ML estimates for known or invented materials (not calculations):

[ML-r2SCAN meta-GGA] Sr8TmInSn2Pt [P2/m]: density of states at the Fermi energy = 0.35 per eV per atom
[ML-r2SCAN meta-GGA] PdSbU [P63/mmc]: density of states at the Fermi energy = 0.44 per eV per atom